Estimated by a model fitted to DFT

formula & space group & case & theory & result \\
\hline
cubic In2O3 & - & extra, interstitial H atom next to a K interstitial & ML-estimated HSE06 & binding energy (positive if they attract) (H_i(+1) + K_i(+1) → H_i–K_i(+2)) -0.19 eV \\
4H-SiC & - & Sb at a site normally held by Si and the Sn_Si substitutional defect side by side & estimated HSE06 & binding energy (positive if they attract) (between neutral defects) -0.13 eV \\
Si-I & - & complex of a single Ni interstitial and Cu at an interstitial site at nearest-neighbour separation & ML-predicted HSE06 & binding energy (Fermi level at mid-gap) 0.12 eV \\
theta-Al2O3 & C2/m & Zn on Al's site next to interstitial Cu & ML-HSE06 & pair binding energy at total charge 0 0.89 eV \\
zinc-blende SiGe & F-43m & single Au atom replacing Ge and B occupying one Si site side by side, an ordered alloy & ML-estimated HSE06 & stabilization energy of the pair in Au_Ge(0) + B_Si(-1) → Au_Ge–B_Si(-1) 0.04 eV \\
bulk 2H-WS2 & - & Si at a W site beside Ba replacing a W atom & ML-predicted HSE06 & binding energy of the complex formed via Ba_W(0) + Si_W(-1) → Ba_W–Si_W(-1) 1.42 eV \\
diamond-cubic Ge & Fd-3m & Zn on Ge's site next to interstitial C & ML-HSE06 & equilibrium binding energy at the conduction band's bottom 0.42 eV \\
cubic GaAs & - & single H interstitial and a single Na atom replacing Ga on neighbouring sites & ML-HSE06 & complex binding energy, Na_Ga(-2) + H_i(+1) → Na_Ga–H_i(-1) 1.3 eV \\
rock-salt MgO & - & complex of a C_Mg substitution and a carbon atom occupying a magnesium site & ML-estimated HSE06 & charge-conserving binding energy for C_Mg(0) + C_Mg(0) → C_Mg–C_Mg(0) 4.84 eV \\
bulk 2H-MoS2 & - & complex of Ag substituting for Mo and Si at a Mo site & estimated HSE06 & binding energy with pair and constituents neutral 0.72 eV \\
wurtzite BeO & P63mc & Fe interstitial next to a Fe interstitial & ML-HSE06 & fixed-charge binding energy (q = -1) 1.08 eV \\
rutile SnO2 & - & Al on Sn's site next to Ca on Sn's site & ML-estimated HSE06 & stabilization energy of the pair in Al_Sn(0) + Ca_Sn(+1) → Al_Sn–Ca_Sn(+1) 1.28 eV \\